Estimates for ideal, clean interfaces

Formula, Theory, Remark, Work per unit area to separate the interface into two free surfaces [J/m^2]
CuGaSe₂(101) [I4̄2d] with a Ru(101̄0) [P6₃/mmc] overlayer, ML-estimated r²SCAN+rVV10, this method failed a lab check: work of separation, 2.5